# Approximate values from a learned model for possibly hypothetical materials (not first-principles results)

PtHfAl4 (Cmcm) / ML-DFT-r2SCAN / sunlight absorbed by an opaque piece: 39 %
ordered ZrTe1.5Se0.5 (P-3m1, no. 164) / ML-r2SCAN+rVV10 / sunlight absorbed by an opaque piece: 58 %
Y3Au2Ga2Sb4 (P-3m1, no. 164) / ML-r2SCAN+rVV10 / sunlight absorbed by an opaque piece: 50 %
Ru4Pt2In2B (Pm) / ML-DFT-r2SCAN / sunlight absorbed by an opaque piece: 37 %
Y2PtGa2 (P4/mbm, no. 127) / ML-DFT-r2SCAN / sunlight absorbed by an opaque piece: 48 %
LiGa2PtC2 (P-1, no. 2) / ML-DFT-r2SCAN / sunlight absorbed by an opaque piece: 51 %
Sr3In2Ga2 (C2/m, no. 12) / ML-DFT-r2SCAN / sunlight absorbed by an opaque piece: 48 %
Li6Y5Zn3Ni4Ir10 (Cm, no. 8) / ML-DFT-r2SCAN / sunlight absorbed by an opaque piece: 39 %
Zr2Fe9Te12 (Imm2) / ML-r2SCAN+rVV10 / sunlight absorbed by an opaque piece: 60 %
Ni2PdP (Cmcm) / ML-DFT-r2SCAN / sunlight absorbed by an opaque piece: 42 %
Hf3Ti2Sb3 (P63/mcm) / ML-DFT-r2SCAN / sunlight absorbed by an opaque piece: 47 %
Y2Pt2In (P4/mbm, no. 127) / ML-DFT-r2SCAN / sunlight absorbed by an opaque piece: 40 %